Surrogate-model predictions:

Q: What does ML-r2SCAN+rVV10 give for 1L PtSe₂ on a WSi₂(110) electrode?
A: The unrelaxed separation energy per unit area is 1.24 J/m2.

Task: estimate the ML-r2SCAN+rVV10 result for orthorhombic SrSnO₃(001) covered by rhombohedral RbLaSe₂(10-14) (remark: this method failed a lab check).
Answer: work of separation (WoS) 0.90 J/m2

Q: What does ML-r²SCAN give for the PdAs₂S₄(01-18) surface (space group R-3m)?
A: The ionization energy is 5.33 eV.

Task: estimate the ML-r2SCAN with HSE06 band edges result for a P-for-Si substitution in BaSi₂O₂N₂ (space group Pbcn) (remark: further charges may be stable).
Answer: (0/+) defect level above the top of the valence band 4.36 eV

Q: What does ML-r2SCAN+rVV10 with HSE06 band edges give for Pnma YAlO3(110) on F-43m BP(110)?
A: The hole barrier from YAlO₃ into BP is -3.79 eV.

Q: What does ML-PBEsol + spin-orbit coupling give for Mg25Al7SnAu3 (space group Cmc21)?
A: The intrinsic resistivity at 300 K is 29.9 μΩ-cm.

Q: What does ML-r²SCAN give for the (100) surface of Cs₂(NO₂)(NO₃) (space group P2₁/m)?
A: The ionization energy is 4.97 eV.

Q: What does ML-r²SCAN give for Sr4Pt3Ge (space group Pmm2)?
A: The G-modulus is 21.7 GPa.

Task: estimate the ML-r²SCAN result for the W5Si3-type Cr₅Si₃(111) surface.
Answer: work function φ 4.38 eV

Q: What does ML-HSE give for KCaP (space group P4/nmm)?
A: The optical permittivity ε_opt is 4.88.

Task: estimate the ML-r2SCAN with HSE06 band edges result for the Si(111)/HfGe₂ interface, with interfacial La (remark: this method failed a lab check).
Answer: n-type Schottky barrier 0.38 eV

Q: What does ML-r2SCAN+rVV10 give for Ba₈SrCa₂V₈O₃₁ (space group P-42c) (at 300 K)?
A: The monoisotopic lattice thermal conductivity is 0.98 W/(m K).

Task: estimate the ML-r²SCAN result for Sc₄TiNi₅ (space group P4/mmm).
Answer: estimated bandgap energy 0.00 eV

Task: estimate the ML-r2SCAN+rVV10 result for the (Al_Ag + Ag_Al) defect complex in Al₁₁In₂Ag₅Te₂₂ (space group R3m) (charge: 0).
Answer: formation energy of a pair of neighbouring anti-site defects 0.29 eV

Q: What does ML-r²SCAN give for TiGe (space group Cmcm)?
A: The enthalpy of formation is -0.59 eV/atom.

Q: What does ML-r²SCAN give for DyGa₃(ScO₃)₄ (space group R32)?
A: The total (electronic + ionic) dielectric constant is 24.7.